Formula	Space group	System	Method	Remark	Result
CsDyS4	P4/nbm	substitutional chlorine on the sulfur site (Cl(S))	ML-DD-RSH-CAM	further charges may be stable; 4f levels left out	transition level above valence band (+1/0) 0.76 eV
(110) MoO8Sr5 surface	Pnnm	-	ML-DFT-r2SCAN	-	ionization energy 3.54 eV
glassy Si30.3Zn3.5Sr1O65.2	-	-	ML-DFT-r2SCAN	a learned potential made the glass	static dielectric constant 4.61
AgInSSe	Cc	substitutional osmium on the silver site (Os(Ag)), in the growth that favours it most	ML-r2SCAN+rVV10 with HSE06 band edges	further charges may be stable	formation energy with Fermi level in mid gap 2.94 eV
interface of In0.1875Al0.8125As0.5625P0.4375 with InP on a (001) GaAs substrate	-	-	ML-HSE06+SOC	this method failed a lab check	electron barrier from the first layer into the second -0.26 eV
Al3Au4Rh9V8	P6_3mc	-	ML-DFT-r2SCAN	-	energy of formation -0.48 eV/atom
TaRu on AlGaSb2(001)	-	-	ML-DFT-r2SCAN	-	interface energy 0.33 J/m²
(101) CdMnPd2Sb2 surface	I-42d	-	ML-DFT-r2SCAN	-	adsorption energy of O by r2SCAN 0.49 eV
ordered Ge0.25Si0.75O2	P3_221	germanium-on-silicon antisite defect (Ge(Si)), in the growth that favours it most	ML-r2SCAN with HSE06 band edges	further charges may be stable	formation energy with Fermi level in mid gap 0.19 eV
CCo6Ge2	P-3m1	-	ML-DFT-r2SCAN	-	predicted band gap 0.00 eV
zinc in palladium at 550 K	-	-	ML-DFT-r2SCAN	-	free energy of segregation to grain boundaries -0.12 eV
melt-quenched amorphous In–As–Se–S (22 at.% In, 35 at.% As, 36 at.% Se and 7 at.% S)	-	-	ML-r2SCAN+rVV10	a learned potential made the glass	Young's modulus 28.7 GPa
Ba3Mg8Ga	R3m	-	ML-DFT-r2SCAN	-	energy of formation -0.08 eV/atom
CaCdO14Ta3Tl3	C2/c	cadmium vacancy (V(Cd)), in the growth that favours it most	ML-r2SCAN with HSE06 band edges	further charges may be stable	formation energy with Fermi level in mid gap 2.76 eV
Ag3La3Si	C2/m	-	ML-DFT-r2SCAN	-	plasma frequency 2.07 eV
As4CdMgSi2	I-4	-	ML-HSEsol	-	electronic permittivity 9.6
La2Co2Ge	C2/c	-	ML-DFT-r2SCAN	-	plasma frequency 1.65 eV
BaSn0.75Ge0.25O3/PbSnO3 on LaGa0.25Sc0.75O3(001)	-	-	an ML model of a dielectric-dependent hybrid+SOC	this method failed a lab check	hole barrier from the first layer into the second -0.84 eV
(112) Bi4Li2P3Si3Ti12 surface	P4/mcc	-	ML-BEEF-vdW, on RPBE's structures	-	adsorption energy of H by BEEF-vdW -0.89 eV
In0.6875Ga0.3125As0.5P0.5/In0.9375Al0.0625As0.5625Sb0.4375 on InAs(001)	-	-	ML-HSE06+SOC	this method failed a lab check	hole barrier from the first layer into the second -0.42 eV
amorphous La69Ti28Pt3 oxynitride with 23% N	-	-	ML-r2SCAN with HSE06's shift	a learned potential made the glass; this method failed a lab check	predicted Tauc gap 3.46 eV
Ru4Sn13Y3	Pm-3n	-	ML-DFT-r2SCAN	-	predicted band gap 0.00 eV
(001) HfO2 surface	I4_1/amd	from the bulk band edges	ML-DFT-HSE06	-	ionization energy 8.34 eV
Ag2HgOSe3Si	Cm	-	ML-r2SCAN and r2SCAN+rVV10	-	static permittivity 14.7